These notes report only estimates from a machine-learned model of what the named methods would give, not calculations or measurements. Some random noise has been added.

Entry for the YGa6/Si(001) heterointerface hosting a substitutional As atom (remark: an idealized interface): ML-predicted r2SCAN interface segregation energy (referenced to the dopant inside the semiconductor, negative if the best interface site attracts it) = -0.88 eV.
At the ML-predicted r2SCAN level, the interface segregation energy (referenced to the dopant inside the semiconductor, negative if the best interface site attracts it) for B on the Si sublattice located at the Si(110)/La boundary (remark: an idealized interface) is -1.1 eV.
Note that the ML-predicted r2SCAN dopant segregation energy for one Al atom in place of a host Ge atom where Re (hcp) meets Ge(110) (remark: an idealized interface) is -1.2 eV.
Q: What is the ML-predicted r2SCAN minimum segregation energy (interface minus semiconductor interior, at the most favourable site) for a single Cu interstitial at the interface of SiGe(001) with an overlayer of amorphous La0.6Sc0.4O1.5 (remark: an idealized interface; a learned potential made the glass)? A: -1.14 eV.
If ML-predicted r2SCAN is used for the Al-on-Ge substitution sitting between the Ta5Si3 film and the Ge(001) surface (remark: an idealized interface), the resulting interface segregation energy is -0.7 eV.
The interfacial segregation energy obtained with ML-predicted r2SCAN for substitutional Al on the Ge site at the Pd2Si/Ge(111) interface (remark: an idealized interface) is about -1.22 eV.
The ML-predicted r2SCAN number for the segregation energy of interstitial S at the interface of SiGe(110) with an overlayer of HfSi (FeB type) (remark: an idealized interface) is -3.1 eV.
In ML-predicted r2SCAN, the bulk-to-interface segregation energy associated with interstitial B at the buried interface of YNi-covered Ge(110) (remark: an idealized interface) is about -1.64 eV.
Modelling an interface between Mo3Ga and Si(111) containing an interstitial Ta atom (remark: an idealized interface) with ML-predicted r2SCAN, one finds that the interfacial segregation energy (energy at the preferred interface site, taking the semiconductor interior as zero) is -2.9 eV.
This section concerns interstitial Na at the buried interface of VSi2 (CrSi2 type)-covered Ge(001) (remark: an idealized interface), whose segregation energy (energy change on moving the dopant from inside the semiconductor to its most stable interface site) in ML-predicted r2SCAN is about -1.2 eV.
Property: interfacial segregation energy; system: Zn occupying one Si site at an interface site in the NbGe2/SiGe(110) stack (remark: an idealized interface); ML-predicted r2SCAN value: -0.59 eV.
The value we adopt for the ML-predicted r2SCAN segregation energy per dopant atom of Sb at a site normally held by Si at the plane of contact between Hf5Ge3 and SiGe(110) (remark: an idealized interface) is -0.93 eV.
For substitutional Ga on the Ge site located at the Ge(001)/CaGe boundary (remark: an idealized interface), ML-predicted r2SCAN gives the segregation energy (energy change on moving the dopant from inside the semiconductor to its most stable interface site) as -0.3 eV.
If you need the solute segregation energy (energy with the dopant at its preferred interface site less that with it in the semiconductor) for the TaCr2/Si(111) interface with a substitutional Bi atom (remark: an idealized interface), ML-predicted r2SCAN gives -0.8 eV.
For the interface segregation energy of substitutional Al on the Si site at the interface between PdGe and Si(111) (remark: an idealized interface), ML-predicted r2SCAN yields -1.34 eV.
At the ML-predicted r2SCAN level, the interface segregation energy (lowest-energy interface site minus semiconductor bulk site) for an interface between Er3Si5 and Ge(001) containing the Sn-on-Ge substitution (remark: an idealized interface) is about -0.63 eV.
